Y2Lu2ScAlO9 (Pnma, #62) by ML-DFT (r2SCAN) → direction-averaged coefficient of linear thermal expansion (CLTE) at room temperature 7.9 ×10⁻⁶ K⁻¹
Pr2ZrAl2O8 (Pbca, #61) by ML-DFT (r2SCAN) → direction-averaged coefficient of linear thermal expansion (CLTE) at room temperature 6.7 ×10⁻⁶ K⁻¹
Sn3BN5 (Pbam, #55) by ML-DFT (r2SCAN) → direction-averaged coefficient of linear thermal expansion (CLTE) at room temperature 5.0 ×10⁻⁶ K⁻¹
ordered Cs0.5K0.5C (Pnma, #62) by ML-DFT (r2SCAN) → direction-averaged coefficient of linear thermal expansion (CLTE) at room temperature 30.3 ×10⁻⁶ K⁻¹
Hf3Ni3PdAs4 (Pm, #6) by ML-r2SCAN, quasi-harmonic to first order → mean linear thermal expansion coefficient at room temperature from r2SCAN 10.6 ×10⁻⁶ K⁻¹
Bi4V2O11 (P2/c, #13) by ML-r2SCAN+U → direction-averaged coefficient of linear thermal expansion (CLTE) at room temperature 10.1 ×10⁻⁶ K⁻¹
GeV4O8 (F-43m, #216) by ML-DFT (r2SCAN) → direction-averaged coefficient of linear thermal expansion (CLTE) at room temperature 6.0 ×10⁻⁶ K⁻¹
BaSi2O5 (barium disilicate) (P3_121, #152) by ML-DFT (r2SCAN) → direction-averaged coefficient of linear thermal expansion (CLTE) at room temperature 8.1 ×10⁻⁶ K⁻¹
anti-Th3P4-type Y4Sb3 by ML-r2SCAN, quasi-harmonic to first order → mean linear thermal expansion coefficient at room temperature from r2SCAN 12.9 ×10⁻⁶ K⁻¹
Ti5B6 (Cmmm) by ML-r2SCAN, quasi-harmonic to first order → mean linear thermal expansion coefficient at room temperature from r2SCAN 5.7 ×10⁻⁶ K⁻¹
YZn12In7O24 (P1) by ML-r2SCAN, quasi-harmonic to first order → mean linear thermal expansion coefficient at room temperature from r2SCAN 4.9 ×10⁻⁶ K⁻¹
Sr2SiO4 (strontium orthosilicate) (Pnma, #62) by ML-DFT (r2SCAN) → direction-averaged coefficient of linear thermal expansion (CLTE) at room temperature 7.7 ×10⁻⁶ K⁻¹
SiB6CP6 (R3m, #160) by ML-r2SCAN+rVV10, quasi-harmonic to first order → mean linear thermal expansion coefficient at room temperature from r2SCAN 3.1 ×10⁻⁶ K⁻¹
Ag2WO4 (Fd-3m) by ML-r2SCAN, quasi-harmonic to first order → mean linear thermal expansion coefficient at room temperature from r2SCAN 11.7 ×10⁻⁶ K⁻¹
SrPtIn (P-62m, #189) by ML-DFT (r2SCAN) → direction-averaged coefficient of linear thermal expansion (CLTE) at room temperature 15.2 ×10⁻⁶ K⁻¹
Mg3W3Fe2 (P4/mmm, #123) by ML-r2SCAN, quasi-harmonic to first order → mean linear thermal expansion coefficient at room temperature from r2SCAN 10.5 ×10⁻⁶ K⁻¹